Output of a DFT surrogate for real and hypothetical materials.

ML-r2SCAN run on Th2Cu5Al5 (Pmmm, orthorhombic) finished: intraband plasma frequency = 4.07 eV
ML-r2SCAN+rVV10 run on Te6P2Au5Se10 (P-31m, trigonal) finished: intraband plasma frequency = 1.99 eV
ML-r2SCAN run on MgIrP4 (P2/m, monoclinic) finished: intraband plasma frequency = 2.99 eV
ML-r2SCAN run on Zn5Co3Pd (Fddd, orthorhombic) finished: intraband plasma frequency = 4.24 eV
ML-r2SCAN run on Sr3GeSn3 (C2/m, monoclinic) finished: intraband plasma frequency = 1.95 eV
ML-r2SCAN run on TiPt6Cu5 (Cmmm, orthorhombic) finished: intraband plasma frequency = 5.01 eV
ML-r2SCAN run on Mg2Cu3Si (P4132, cubic) finished: intraband plasma frequency = 4.01 eV
ML-r2SCAN run on La2RuPt3Al4 (P-4m2) finished: intraband plasma frequency = 3.67 eV
ML-r2SCAN run on MoMn2 (P63/mmc, hexagonal) finished: intraband plasma frequency = 1.64 eV
ML-r2SCAN run on ZrScN (P4/nmm) finished: Drude plasma frequency calculated with r2SCAN = 3.81 eV
ML-r2SCAN run on Cu7Ag2TePt (P4/nmm, tetragonal) finished: intraband plasma frequency = 5.15 eV
ML-r2SCAN run on InSn6Ge6Au4 (Im-3, cubic) finished: intraband plasma frequency = 3.21 eV